Calculated results with some random noise added

compound	space group	system	theory	remark	result
CuAu-type InGaAs2	-	Si_Ga substitution beside C at an As site, an ordered alloy	approximate HSE06	C_As–Si_Ga(0) can rearrange into a lower defect	binding energy (positive if they attract) (Fermi level at the conduction band's bottom) 0.44 eV
rutile GeO2	-	N at an O site beside N at an O site	approximate HSE06	-	binding energy of the complex formed via N_O(-1) + N_O(0) → N_O–N_O(-1) -0.06 eV
tetragonal SrTiO3	I4/mcm	substitutional Al on the Ti sublattice next to Na on the Sr site	approximate HSE06	sensitive to the host's soft mode; the perfect host can distort, which the reference lacks; the host may rearrange around Al_Ti–Na_Sr(0)	binding energy of the pair in charge state 0 0.51 eV
4H-SiC	P63mc	Mg_Si-S_C pair	approximate HSE06	-	binding energy (positive if they attract) (Mg_Si(-1) + S_C(+2) → Mg_Si–S_C(+1)) 1.65 eV
monoclinic ZrO2	-	complex of the Ca_Zr substitutional defect and N substituting for O at nearest-neighbour separation	approximate HSE06	the host may rearrange around Ca_Zr–N_O(0)	fixed-charge binding energy (q = 0) 1.19 eV
wurtzite AlN	-	B occupying one Al site immediately neighbouring interstitial N	approximate HSE06	-	complex binding energy with E_F at the valence band's top 1.45 eV
monoclinic HfO2	-	Lu-on-Hf substitution directly beside an interstitial Li atom	approximate HSE06	-	charge transition level (+1/0) below the conduction band minimum 5.95 eV
InGaZnO4	P2/m	H_i defect with the In vacancy as its nearest neighbour, an ordered alloy	approximate HSE06	the host may rearrange around v_In–H_i(0); the host may rearrange around v_In(0)	binding energy (positive if they attract) (between neutral defects) 3.16 eV